# Predictions of a model fitted to DFT for real and hypothetical materials (not simulated directly)

Calculations on an O self-interstitial in magnesium beryllium oxide Mg₃BeO₄ (Pmn2₁) with ML-HSE (remark: further charges may be stable) yield a transition level below conduction band (+1/0) of 5.29 eV.

With ML-HSE, we obtain for H at an interstitial site in ordered Sn₀.₅Ge₀.₅O₂ (I4₁md) (remark: further charges may be stable) a transition level below conduction band (+1/0) of 0.00 eV.

With ML-r²SCAN with HSE06 band edges, we obtain for I replacing O in lutetium aluminum oxide Lu₃AlO₆ (Cmc2₁) (remark: further charges may be stable) a transition level below conduction band (+1/0) of 0.86 eV.

Calculations on Al replacing Mg in magnesium tantalum nitride Mg₂TaN₃ (C2/m) with ML-r²SCAN with HSE06 band edges (remark: further charges may be stable) yield a transition level below conduction band (+1/0) of 0.01 eV.

Calculations on Sn replacing In in HInO₄Se (P1̄) with ML-HSE (remark: further charges may be stable) yield a transition level below conduction band (+1/0) of 1.26 eV.

With ML-r²SCAN with HSE06 band edges, we obtain for Na vacancy in CsNaF2 (I4/mcm) (remark: further charges may be stable) a transition level below conduction band (+1/0) of 7.14 eV.

With ML-r²SCAN with HSE06 band edges, we obtain for S replacing N in o-zirconium(IV) nitride (remark: further charges may be stable) a transition level below conduction band (+1/0) of 0.00 eV.

Calculations on F on Te's site in Cd4TeSe3 (P-43m) with ML-DD-RSH-CAM (remark: further charges may be stable) yield a transition level below conduction band (+1/0) of 0.08 eV.

Calculations on a Ga-on-Sr antisite in SrGa₂S₄ (strontium thiogallate) (Fddd) with ML-r²SCAN with HSE06 band edges (remark: further charges may be stable) yield a transition level below conduction band (+1/0) of 2.58 eV.

With ML-DD-RSH-CAM, we obtain for Cl replacing S in SrS₃ (strontium trisulfide) (Aea2) (remark: further charges may be stable) a transition level below conduction band (+1/0) of 2.14 eV.

Calculations on La replacing Hg in Ba₄Hg₂Se₅Te₂ (P4/mbm) with ML-r²SCAN+rVV10 with HSE06 band edges (remark: further charges may be stable) yield a transition level below conduction band (+1/0) of 0.29 eV.

Calculations on a Ni self-interstitial in As₆BeGeNi₃P₂Si₃ (P1̄) with ML-r²SCAN with HSE06 band edges (remark: further charges may be stable) yield a transition level below conduction band (+1/0) of 0.63 eV.

Calculations on P replacing Si in Mg₂Si (magnesium silicide) (Fm3̄m) with ML-r²SCAN with HSE06 band edges (remark: further charges may be stable) yield a transition level below conduction band (+1/0) of 0.01 eV.

Calculations on F replacing O in O₈SbSn₂Tl (Cmmm) with ML-HSE (remark: further charges may be stable) yield a transition level below conduction band (+1/0) of 0.00 eV.

With ML-HSE, we obtain for Tm replacing Zn in ZnInGaO₄ (indium gallium zinc oxide) (Cmcm) (remark: further charges may be stable; 4f levels left out) a transition level below conduction band (+1/0) of 0.03 eV.

With ML-HSE, we obtain for Cr replacing Te in ordered Hg₀.₅Cd₀.₅Te (P4̄m2) (remark: further charges may be stable) a transition level below conduction band (+1/0) of 0.49 eV.

With ML-r²SCAN with HSE06 band edges, we obtain for an As self-interstitial in InAs (indium(III) arsenide) (F4̄3m) (remark: further charges may be stable) a transition level below conduction band (+1/0) of 0.00 eV.

With ML-DD-RSH-CAM, we obtain for a C monovacancy in GeC (germanium carbide) (P6₃mc) (remark: further charges may be stable) a transition level below conduction band (+1/0) of 1.52 eV.

Calculations on F replacing Te in InSiTe₃ (C2/m) with ML-HSE (remark: further charges may be stable) yield a transition level below conduction band (+1/0) of 0.02 eV.

With ML-HSE, we obtain for Ru on Cd's site in Ba2CdSb2 (Ibam) (remark: further charges may be stable) a transition level below conduction band (+1/0) of 0.68 eV.

With ML-HSE, we obtain for Fe replacing Cu in Cu₂HfSeTe₂ (C2/m) (remark: further charges may be stable) a transition level below conduction band (+1/0) of 0.58 eV.

Calculations on Eu on Ba's site in Ba4Sn3O10 (I4/mmm) with ML-HSE (remark: further charges may be stable) yield a transition level below conduction band (+1/0) of 1.07 eV.

With ML-r²SCAN with HSE06 band edges, we obtain for C on N's site in MgGa2GeN4 (I-42m) (remark: further charges may be stable) a transition level below conduction band (+1/0) of 3.26 eV.

Calculations on Pm on Se's site in LaPm3Se6 (P21/m) with ML-HSE (remark: further charges may be stable; 4f levels left out) yield a transition level below conduction band (+1/0) of 0.07 eV.

With ML-HSE, we obtain for an Y-on-Zn antisite in yttrium zinc aluminum sulfide Y₃ZnAlS₇ (P6₃) (remark: further charges may be stable) a transition level below conduction band (+1/0) of 0.47 eV.

With ML-r²SCAN+rVV10 with HSE06 band edges, we obtain for Ni replacing Au in cesium magnesium gold arsenide Cs₂MgAuAs (P6₃/mmc) (remark: further charges may be stable) a transition level below conduction band (+1/0) of 0.86 eV.

With ML-r²SCAN with HSE06 band edges, we obtain for an In-on-Sn antisite in lithium indium tin oxide LiInSn₃O₈ (P3m1) (remark: further charges may be stable) a transition level below conduction band (+1/0) of 2.78 eV.

With ML-HSE, we obtain for F replacing O in ScVO₄ (scandium vanadate) (Cmcm) (remark: further charges may be stable) a transition level below conduction band (+1/0) of 1.56 eV.

With ML-r²SCAN with HSE06 band edges, we obtain for F replacing Se in Au₂Se₃ (gold(III) selenide) (Fdd2) (remark: further charges may be stable) a transition level below conduction band (+1/0) of 0.49 eV.

Calculations on S replacing F in scheelite-type F₄SrZn with ML-r²SCAN with HSE06 band edges (remark: further charges may be stable) yield a transition level below conduction band (+1/0) of 4.34 eV.

Calculations on Mg replacing Y in yttrium aluminum nitride YAlN₂ (P3m1) with ML-r²SCAN with HSE06 band edges (remark: further charges may be stable) yield a transition level below conduction band (+1/0) of 3.06 eV.

Calculations on a Se-on-Ca antisite in magnesium calcium selenide Mg₃CaSe₄ (Pmn2₁) with ML-r²SCAN+rVV10 with HSE06 band edges (remark: further charges may be stable) yield a transition level below conduction band (+1/0) of 2.91 eV.